These calculated values have been blurred a little, so none is exact

A complex of F on the O site and La at a Hf site in polar orthorhombic HfO2 was studied in approximate HSE06, where its binding energy for E_F pinned at the conduction band's bottom equals 0.2 eV.